Formula  Space group  Theory  C33 [GPa]
rhombohedral Si6OS  R-3, #148  ML-r2SCAN  96
trigonal LiAgSc2O4  P-3m1, #164  ML-r2SCAN  306